Estimated by a model fitted to DFT

surrogate r²SCAN+rVV10 gives cubic Pd3Sn (111) on top of CsCl-type NdCd (111) a work of separation of 2.95 J/m².